Calculated results with some random noise added

Crystal & Symmetry & System & Method & Remark & Result \\
\hline
rock-salt MgO & - & F_O-N_O complex & approximate HSE06 & - & binding energy (positive if they attract) (F_O(+1) + N_O(-1) → F_O–N_O(0)) 0.86 eV \\
wurtzite AlN & P63mc & single S atom replacing N and Ge substituting for Al on neighbouring sites & approximate HSE06 & - & binding energy (positive if they attract) (Fermi level at the conduction band's bottom) 1.01 eV \\
alpha-Al2O3 & R-3c & Ga_Al substitution beside calcium substituting for aluminum & approximate HSE06 & - & neutral-state association energy 0.23 eV \\
β-Si3N4 & - & Hf_Si-P_Si pair & approximate HSE06 & - & charge-conserving binding energy for Hf_Si(0) + P_Si(+1) → Hf_Si–P_Si(+1) 0.43 eV \\
wurtzite GaN & P63mc & 1NN complex of As at a site normally held by N with one As atom in place of a host N atom & approximate HSE06 & - & binding energy of the 0 complex -0.13 eV \\
wurtzite ZnO & - & substitutional Li on the Zn sublattice next to N on the O site & approximate HSE06 & a level of Li_Zn(0) may be missing; Li_Zn probably holds its hole too weakly here & neutral binding energy 0.88 eV \\
zinc-blende InP & F-43m & nearest-neighbour configuration of substitutional O on the P site and the Sn-on-In substitution & approximate HSE06 & - & energy lowering upon pairing, O_P(0) + Sn_In(+1) + e⁻ → O_P–Sn_In(0) 0.79 eV \\
β-Ga2O3 & - & Fe substituting for Ga next to Mg on the Ga site & approximate HSE06 & - & binding energy (positive if they attract) (Fe_Ga(0) + Mg_Ga(-1) → Fe_Ga–Mg_Ga(-1)) -0.19 eV \\
3C-SiC & - & nearest-neighbour configuration of O substituting for C and B at a site normally held by Si & approximate HSE06 & - & complex binding energy with E_F at mid-gap 2.06 eV \\
silicon & - & nearest-neighbour configuration of B at a site normally held by Si and the H_i defect & approximate HSE06 & - & charge-neutral pair binding energy 1.7 eV \\
HfZrO4 & Pc & complex of the La-on-Zr substitution and Al occupying one Hf site at nearest-neighbour separation, an ordered alloy & approximate HSE06 & Al_Hf–La_Zr(0) can rearrange into a lower defect; the host may rearrange around Al_Hf–La_Zr(0); Al_Hf–La_Zr can rearrange into a lower defect & neutral-state association energy 1.88 eV \\
α-quartz SiO2 & - & Ge at a Si site beside C in place of one O atom & approximate HSE06 & C_O–Ge_Si can rearrange into a lower defect & binding energy (positive if they attract) (between neutral defects) 0.36 eV \\